Estimated by a model fitted to DFT

According to ML-r²SCAN+rVV10, GeAsSe (001) (Pnna)/HoN (100) (Fm-3m) has a work of separation of 0.44 J m⁻².

At the ML-r²SCAN+rVV10 level, Im-3m W(110) on Fm-3m LaH2(110) shows a work of separation of 1.91 J m⁻².

According to ML-r²SCAN+rVV10, Cu₂CdGeTe₄ (001) (I-42m)/ZnGa₂Te₄ (001) (I-4) has a work of separation of 0.71 J m⁻².

According to ML-r²SCAN+rVV10, Nb₃Ge (111) (Pm-3n)/TiRe (111) (Pm-3m) has a work of separation of 6.42 J m⁻².

At the ML-r²SCAN+rVV10 level, Sm₂O₂Se (01-11) (P-3m1)/KZnF₃ (110) (Pm-3m) shows a work of separation of 0.81 J m⁻².

According to ML-r²SCAN+rVV10, Ge₂As₂Te₅ (0001) (P-3m1)/K₂PtCl₆ (111) (Fm-3m) has a work of separation of 0.31 J m⁻².

At the ML-r²SCAN+rVV10 level, Pm-3m HfIr3(110) on P42/mnm MgF2(101) (remark: this method failed a lab check: work of separation) shows a work of separation of 1.06 J m⁻².

According to ML-r²SCAN+rVV10, Fm-3m Na2S(111) on P4/nmm LaCuOSe(102) has a work of separation of 0.45 J m⁻².

At the ML-r²SCAN+rVV10 level, the interface between Pd (001) and Ta-terminated tungsten carbide-type TaN (10−11) (remark: this method has passed no lab check, and failed one on pairs that react) shows a work of separation of 5.15 J m⁻².

At the ML-r²SCAN+rVV10 level, the interface between Li (110) and LaScO₃ (010) (remark: this method failed a lab check: a work of adhesion's change between two substrates) shows a work of separation of 1.91 J m⁻².

According to ML-r²SCAN+rVV10, MoN (11-20) (P6₃mc)/PdCoO₂ (0001) (R-3m) has a work of separation of 4.42 J m⁻².

At the ML-r²SCAN+rVV10 level, In (101) (I4/mmm)/Nb (110) (Im-3m) shows a work of separation of 2.65 J m⁻².

According to ML-r²SCAN+rVV10, Pm-3m NiAl(110) on Cmcm SrSn(111) has a work of separation of 1.55 J m⁻².

At the ML-r²SCAN+rVV10 level, Au (110) (Fm-3m)/ScPtSb (100) (F-43m) (remark: this method failed a lab check: work of separation) shows a work of separation of 2.19 J m⁻².

According to ML-r²SCAN+rVV10, Ni₃N (0001) (P6₃22)/Ga₂O₃ (100) (C2/m) (remark: this method failed a lab check: work of separation) has a work of separation of 1.29 J m⁻².

According to ML-r²SCAN+rVV10, R-3m PdCoO2(01-12) on Fm-3m PbSe(110) (remark: this method failed a lab check: work of separation) has a work of separation of 1.14 J m⁻².